These calculated values have been blurred a little, so none is exact

With approximate HSE, we obtain for a defect pair of scandium incorporated on the hafnium sublattice and lanthanum incorporated on the hafnium sublattice in ferroelectric orthorhombic HfO<sub>2</sub> (remark: the host may rearrange around La_Hf–Sc_Hf(+2); the host may rearrange around La_Hf(+1); the host may rearrange around Sc_Hf(+1)) a binding energy (isolated defects minus complex) for (La<sub>Hf</sub>-Sc<sub>Hf</sub>)<sup>••</sup> formed from La<sub>Hf</sub><sup>•</sup> + Sc<sub>Hf</sub><sup>•</sup> of 0.84 eV.
Calculations on a defect pair of strontium incorporated on the hafnium sublattice and carbon incorporated on the oxygen sublattice in HfZrO<sub>4</sub> in Pc (ordered alloy phase) with approximate HSE (remark: C_O–Sr_Hf(+4) may not be converged; the host may rearrange around C_O(+6); C_O(+6) may not be converged) yield a binding energy (isolated defects minus complex) for (C<sub>O</sub>-Sr<sub>Hf</sub>)<sup>••••</sup> formed from C<sub>O</sub><sup>••••••</sup> + Sr<sub>Hf</sub>′′ of 2.39 eV.
With approximate HSE, we obtain for Si on C's site next to vanadium (V, which isn't a vacancy) on Si's site in 4H-SiC in P63mc a (+1/0) CTL above the VBM of 0.73 eV.
Calculations on a defect pair of interstitial hydrogen and silicon incorporated on the boron sublattice in c-BAs with approximate HSE yield a binding energy (isolated defects minus complex) for Fermi level at the valence band maximum of -0.54 eV.
With approximate HSE, we obtain for a defect pair of lithium incorporated on the gallium sublattice and fluorine incorporated on the nitrogen sublattice in wurtzite GaN a binding energy (isolated defects minus complex) for Fermi level at the conduction band minimum of 1.95 eV.
Calculations on a defect pair of titanium incorporated on the indium sublattice and gallium incorporated on the indium sublattice in bixbyite In<sub>2</sub>O<sub>3</sub> with approximate HSE yield a (+2/+1) CTL above the VBM of 0.12 eV.
Calculations on a defect pair of the phosphorus vacancy and oxygen incorporated on the phosphorus sublattice in zinc blende GaP in F-43m with approximate HSE (remark: O_P–v_P(-1) can rearrange into a lower defect; the host may rearrange around O_P–v_P(-1); O_P–v_P can rearrange into a lower defect; v_P can rearrange into a lower defect) yield a binding energy (isolated defects minus complex) for (O<sub>P</sub>-V<sub>P</sub>)′ formed from O<sub>P</sub><sup>×</sup> + V<sub>P</sub>′ of 1.42 eV.
Calculations on a defect pair of silicon incorporated on the aluminum sublattice and magnesium incorporated on the aluminum sublattice in w-AlN with approximate HSE yield a binding energy (isolated defects minus complex) for (Mg<sub>Al</sub>-Si<sub>Al</sub>)<sup>•</sup> formed from Mg<sub>Al</sub><sup>×</sup> + Si<sub>Al</sub><sup>•</sup> of 0.28 eV.